Approximate values: calculated results with some random noise added.

The approximate HSE06 + spin-orbit coupling prediction for the conduction band offset (second layer relative to the first layer) of the In$_{0.125}$Al$_{0.875}$As$_{0.125}$P$_{0.875}$/Al$_{0.5}$In$_{0.5}$P heterojunction (substrate: GaAs(001)) is 0.2 eV.
[approximate hybrid DFT (HSE06)] The trap depth E$_{c}$ − E$_{t}$ (0/-3) for a Va$_{Si}$-H$_{i}$ pair in zircon-type HfSiO$_{4}$ (remark: the host may rearrange around v_Si–H_i(0)) is 4.56 eV.
Checked the approximate DFT (r2SCAN) energy of transfer from bulk Si$_{0.75}$Ge$_{0.25}$ to bulk silicon for Sn substituting for Ge or Si at the Si/Si$_{0.75}$Ge$_{0.25}$(001) interface (incorporated dose: 1.66x10^14 at/cm2) (remark: the alloy is an ordered stand-in) and got 0.0 eV.
For Ga substituting for Ge or Si at the interface between Si$_{0.5}$Ge$_{0.5}$ and the Ge(001) substrate (incorporated dose: 0.78x10^14 at/cm2) (remark: the alloy is an ordered stand-in), the approximate DFT (r2SCAN) energy of segregation to the interface from within Si$_{0.5}$Ge$_{0.5}$ is about -0.1 eV.
Using approximate r2SCAN+rVV10 with HSE06 band edges, we find that the conduction band offset (top layer relative to the bottom layer) for PtSTe on MoTeS is about 0.97 eV.
Evaluating the unrelaxed W$_{sep}$ for Ag3Zr on amorphous HfO2 (remark: a learned potential made the glass) with approximate DFT (r2SCAN) gives 0.9 J m⁻².
We consider tetragonal AlInAs$_{2}$(100) [zincblende (110)] on rhombohedral Ba$_{2}$NF(10-14), for which the approximate r2SCAN+rVV10 work of interfacial separation is 0.34 J m⁻².
Next is the Cu(Sc) alloy at 850 K, where approximate DFT (r2SCAN) puts the grain boundary segregation energy for the lowest-energy site at about -0.75 eV.
Next is substitutional As on Ge or Si sites at the Si$_{0.5}$Ge$_{0.5}$/Si(110) interface (incorporated dose: 1.19x10^14 at/cm2) (remark: the alloy is an ordered stand-in), where approximate DFT (r2SCAN) puts the energy of segregation to the interface from within Si$_{0.5}$Ge$_{0.5}$ at -0.03 eV.
For a system consisting of a Mn$_{Ga}$-P$_{N}$ pair in GaN, the approximate DFT (r2SCAN) trap level E$_{t}$ − E$_{v}$ (+1/0) is about 1.08 eV.
For a system consisting of an O$_{As}$-H$_{i}$ pair in AlAs, the approximate hybrid DFT (HSE06) metastable trap depth E$_{c}$ − E$_{t}$ (+2/+1) is 1.0 eV.
Modelling the Si-site Ga impurity in the amorphous overlayer of Ti$_{0.33}$(Si,Ge)0.67/Si$_{0.5}$Ge$_{0.5}$ contact sample #4 (site #7, neighbors Ti ×4, Ge ×2, Si ×2) with approximate HSE06 + spin-orbit coupling, one finds that the electron injection barrier shift is about 0.01 eV.
Approximate hybrid DFT (HSE06) puts the metastable trap level E$_{t}$ − E$_{v}$ (+1/0) for a Sn$_{Si}$-F$_{i}$ pair in Si at about 0.3 eV.
Within approximate DFT (r2SCAN), the trap level E$_{t}$ − E$_{v}$ (+2/0) for a W$_{Hf}$-O$_{i}$ pair in HfZrO$_{4}$ (Pc, chemically ordered alloy) comes to about 1.4 eV.
For the valence band offset (bottom layer relative to the top layer) of a scandium oxybromide/In2Se3-tet heterobilayer (remark: this method failed a lab check: barrier for holes), approximate r2SCAN+rVV10 with HSE06 band edges yields 3.16 eV.
The approximate DFT (r2SCAN) functional places the highest solute-jump saddle-point energy E$_{sp}$ for vacancy-mediated tin diffusion on the gallium sublattice in GaN (-2 charge state) at about 1.14 eV.
This section concerns S vacancy in 2H-WS2 (P63/mmc), whose trap level E$_{t}$ − E$_{v}$ (0/-1) in approximate DFT (r2SCAN) is about 0.16 eV.
